# Estimates from a network trained on simulations for materials that may not exist (not calculations)

Cu3N4O13 in Pbcm by ML-r2SCAN meta-GGA → electron band mass 10.6 m0
LiYBr4 in P2/m by ML-r2SCAN+rVV10 → electron band mass 0.95 m0
Rb2PbCdF6 (rubidium lead cadmium fluoride) in Fm-3m by ML-r2SCAN meta-GGA → electron band mass 0.69 m0
Ba5Al2Bi5B3Se12S8 in P-1 by ML-r2SCAN, without spin-orbit coupling, over all directions → electron band mass 0.64 m0